{"compound": "VZn on amorphous Al2O3", "method": "ML-DFT (r2SCAN)", "remark": "a learned potential made the glass; this method failed a lab check", "eWF [eV]": 3.88}